Surrogate-model predictions

compound, theory, remark, work of separation [J/m²]
RbErS₂ (101̄4)/AlGaAs₂ (100) [zincblende (110)], estimated r2SCAN+rVV10, -, 0.7
InGaP₂ (100) [zincblende (110)]/Bi₂Al₄O₉ (010), estimated r2SCAN+rVV10, -, 0.5
ZnIn₂Se₄ (100)/CaSe (100), estimated r2SCAN+rVV10, -, 0.3
NiB (010)/ScAs (100), estimated r2SCAN+rVV10, -, 1.6
Hf₂Si (101)/Ru₄Si₃ (001), estimated r2SCAN+rVV10, -, 4
V₂GaC (0001)/Ti₃AlC (100), estimated r2SCAN+rVV10, -, 4.6
Pd (111)–PtSi (210) (MnP structure) interface, estimated r2SCAN+rVV10, "this method has passed no lab check, and failed one on pairs that react", 3.5
RuGe (100)/ZnO₂H₂ (101), estimated r2SCAN+rVV10, -, 0.9
TbHg (100)/LaH₂ (110), estimated r2SCAN+rVV10, -, 1.8
GaAs (110)/SrAgP (101̄0), estimated r2SCAN+rVV10, -, 0.5
Pt₃Sn (111)–MgO (110) (rock salt structure) interface, estimated r2SCAN+rVV10, this method failed a lab check: a work of adhesion's change between two substrates, 1.8
MgCl₂ (0001)/BaHBr (001), estimated r2SCAN+rVV10, -, 0.2
PbO (100)/NaBiO₃ (0001), estimated r2SCAN+rVV10, -, 0.4
Cs (110)/ZrTe (112̄0), estimated r2SCAN+rVV10, -, 0.6
tetragonal GeO₂ (100)/LaOBr (001), estimated r2SCAN+rVV10, -, 0.2
Ag (111)/TeO₂ (100), estimated r2SCAN+rVV10, this method failed a lab check: work of separation, 0.5
Hf (101̄0)/Ag₂GeS₃ (100), estimated r2SCAN+rVV10, this method failed a lab check: work of separation, 2.9
LaInO₃ (110)/CaNb₂O₆ (100), estimated r2SCAN+rVV10, -, 1.5
I4/mmm Pt2Si(112) on I41/amd Mg2NF(001), estimated r2SCAN+rVV10, this method failed a lab check: work of separation, 1.3
Fe₃Si (110)/Ir₂Si (100), estimated r2SCAN+rVV10, -, 4.2
V₃Sb (110)/B (112̄0), estimated r2SCAN+rVV10, this method failed a lab check: work of separation, 5.2
TiB (001)/bcc W (110), estimated r2SCAN+rVV10, -, 4.9
Cu3Au(111) on HfGeO4(001) (scheelite structure), estimated r2SCAN+rVV10, this method failed a lab check: a work of adhesion's change between two substrates, 0.8
GeS (100)/BaHBr (001), estimated r2SCAN+rVV10, -, 0.3